Neural-network predictions for real and hypothetical materials (not first-principles results):

With ML-r2SCAN, quasi-harmonic to first order, we obtain for LaScO3 [R-3c] a mean linear thermal expansion at 300 K by r2SCAN of 7.9 10⁻⁶/K.
Calculations on ScAl2Ga3N6 [P21] with ML-DFT (r2SCAN) yield a mean linear thermal expansion at 300 K of 3.5 ppm/K.
With ML-r2SCAN+rVV10, we obtain for K6Tl2Sb3 [C2/c] a mean linear thermal expansion at 300 K of 27.0 ppm/K.
Calculations on Li8MgMn3Ni22As6 [C2/m] with ML-r2SCAN, quasi-harmonic to first order yield a mean linear thermal expansion at 300 K by r2SCAN of 15.1 10⁻⁶/K.
With ML-DFT (r2SCAN), we obtain for LiMgIrH6 [P-43m] a mean linear thermal expansion at 300 K of 24.7 ppm/K.
Calculations on Lu6MoO12 [R-3] with ML-r2SCAN, quasi-harmonic to first order yield a mean linear thermal expansion at 300 K by r2SCAN of 8.6 10⁻⁶/K.
With ML-r2SCAN, quasi-harmonic to first order, we obtain for HoPd2Pb [Fm-3m] a mean linear thermal expansion at 300 K by r2SCAN of 19.2 10⁻⁶/K.
With ML-r2SCAN, quasi-harmonic to first order, we obtain for La12YCo7 [R3m] a mean linear thermal expansion at 300 K by r2SCAN of 9.5 10⁻⁶/K.
With ML-DFT (r2SCAN), we obtain for Ba6CaHf(GaO3)6 [R-3] a mean linear thermal expansion at 300 K of 10.0 ppm/K.
With ML-r2SCAN, quasi-harmonic to first order, we obtain for NiAu2 [P-421m] a mean linear thermal expansion at 300 K by r2SCAN of 15.7 10⁻⁶/K.
Calculations on ZrTa4As [P4/nmm] with ML-DFT (r2SCAN) yield a mean linear thermal expansion at 300 K of 7.1 ppm/K.
Calculations on C11H11N5O7 [P-1] with ML-DFT (r2SCAN) yield a mean linear thermal expansion at 300 K of 21.5 ppm/K.
Calculations on BaSnS3 [Pm-3m] with ML-DFT (r2SCAN) yield a mean linear thermal expansion at 300 K of 15.1 ppm/K.
Calculations on BaCaNI [R3m] with ML-r2SCAN, quasi-harmonic to first order yield a mean linear thermal expansion at 300 K by r2SCAN of 17.2 10⁻⁶/K.
Calculations on LaPt3Au [I-42d] with ML-DFT (r2SCAN) yield a mean linear thermal expansion at 300 K of 10.6 ppm/K.
With ML-DFT (r2SCAN), we obtain for LaPt2B [P6222] a mean linear thermal expansion at 300 K of 8.7 ppm/K.
Calculations on Ba2ZnTi2OS6 [P-421m] with ML-DFT (r2SCAN) yield a mean linear thermal expansion at 300 K of 10.7 ppm/K.
Calculations on Ta6MnFe [I4/mmm] with ML-DFT (r2SCAN) yield a mean linear thermal expansion at 300 K of 6.2 ppm/K.
With ML-r2SCAN, quasi-harmonic to first order, we obtain for In2Al2Sn3 [C2/m] a mean linear thermal expansion at 300 K by r2SCAN of 17.7 10⁻⁶/K.
With ML-r2SCAN+U, we obtain for MgSnF6 [R-3] a mean linear thermal expansion at 300 K of 23.5 ppm/K.
Calculations on Ni2Pd3Pt5 [P4/mmm] with ML-r2SCAN, quasi-harmonic to first order yield a mean linear thermal expansion at 300 K by r2SCAN of 11.0 10⁻⁶/K.
Calculations on LaMnAg2Sb6 [C2/m] with ML-r2SCAN, quasi-harmonic to first order yield a mean linear thermal expansion at 300 K by r2SCAN of 15.9 10⁻⁶/K.
Calculations on Fe7Ir2 [P-3m1] with ML-r2SCAN, quasi-harmonic to first order yield a mean linear thermal expansion at 300 K by r2SCAN of 9.0 10⁻⁶/K.
Calculations on CuLu2O4 [I-42d] with ML-r2SCAN, quasi-harmonic to first order yield a mean linear thermal expansion at 300 K by r2SCAN of 7.3 10⁻⁶/K.